ML estimates for possibly hypothetical materials (not simulated directly):

Within ML-HSE06, Be5Ge2N6 (space group C2) is found to have a formation energy of -0.82 eV atom⁻¹.